glassy In$_{0.52}$Sn$_{0.25}$Ga$_{0.23}$O$_{1.625}$ / ML-r2SCAN+rVV10 (remark: a learned potential made the glass) / ΔE$_{f}$: -1.8 eV/atom
amorphous Fe80Ta11Hf9 / ML-DFT (r2SCAN) (remark: a learned potential made the glass) / ΔE$_{f}$: 0.1 eV/atom
glassy Ga$_{0.65}$Zn$_{0.25}$In$_{0.1}$O$_{1.375}$ / ML-r2SCAN+rVV10 (remark: a learned potential made the glass) / ΔE$_{f}$: -1.9 eV/atom
glassy Co$_{7}$H$_{4}$N$_{13}$Si$_{76}$ (mass density 2.348 g cm⁻³) / ML-r2SCAN+rVV10 (remark: a learned potential made the glass) / ΔE$_{f}$: 0.0 eV/atom